Estimates for ideal, clean interfaces

surrogate r2SCAN+rVV10 run on I4/mmm ZrH2 (101) with a Fm-3m Rh (111) overlayer finished: work of separation (WoS) = 3.71 J/m^2
surrogate r2SCAN+rVV10 run on Fd-3m YPt2 (110) with an I4/mcm Pt3Ge (112) overlayer finished: work of separation (WoS) = 4.23 J/m^2
surrogate r2SCAN+rVV10 run on P-3m1 ZrTe2 (0001) with a P4/mbm Nb3Si2 (110) overlayer finished: work of separation (WoS) = 1.49 J/m^2
surrogate r2SCAN+rVV10 run on Pnma Sr3SiO(100) on I222 Ag2BaSnS4(001) finished: work of separation (WoS) = 1.42 J/m^2
surrogate r2SCAN+rVV10 run on P-62m Pd2Ge (10-10) with a P6_3/mmc VP (10-10) overlayer finished: work of separation (WoS) = 2.49 J/m^2
surrogate r2SCAN+rVV10 run on Cmcm HfGe2 (021) with a Cmcm NbB (010) overlayer finished: work of separation (WoS) = 3.69 J/m^2
surrogate r2SCAN+rVV10 run on C2/m Hf2Te (001) with a R32 Ni3Se2 (10-11) overlayer finished: work of separation (WoS) = 1.11 J/m^2
surrogate r2SCAN+rVV10 run on I4/mmm TiAl3 (101) with a P-31c Ti6O (10-10) overlayer finished: work of separation (WoS) = 3.61 J/m^2
surrogate r2SCAN+rVV10 run on Pnnm Zr2Se (100) with a C2/m Ni3Sn4 (20-1) overlayer finished: work of separation (WoS) = 1.86 J/m^2
surrogate r2SCAN+rVV10 run on R-3m KErTe2 (10-14) with a Fm-3m BaF2 (110) overlayer finished: work of separation (WoS) = 0.62 J/m^2
surrogate r2SCAN+rVV10 run on P6_3/mmc AuSn (10-11) with a Pm-3m NdCd (110) overlayer finished: work of separation (WoS) = 2.12 J/m^2
surrogate r2SCAN+rVV10 run on Fm-3m Na2S (110) with an I4_1/amd Mo2N (101) overlayer (remark: this method failed a lab check: work of separation) finished: work of separation (WoS) = 1.51 J/m^2
surrogate r2SCAN+rVV10 run on Imma MgB7 (011) with an I4/m Ti5Te4 (110) overlayer (remark: this method failed a lab check: work of separation) finished: work of separation (WoS) = 1.58 J/m^2
surrogate r2SCAN+rVV10 run on P6/mmm ScB2(0001) on Fm-3m Al(110) finished: work of separation (WoS) = 3.57 J/m^2
surrogate r2SCAN+rVV10 run on P63/mmc Ti(10-11) on P63/mmc Hf(0001) finished: work of separation (WoS) = 4.11 J/m^2
surrogate r2SCAN+rVV10 run on P4/mbm Mo3B2 (100) with a Pm-3m VRh3 (110) overlayer finished: work of separation (WoS) = 5.55 J/m^2